# ML estimates for materials that may not exist (not calculations)

Q: What does ML-r²SCAN give for Ga8Pt3Co [I4/mmm]?
A: The calculated density is 10 g/cm3.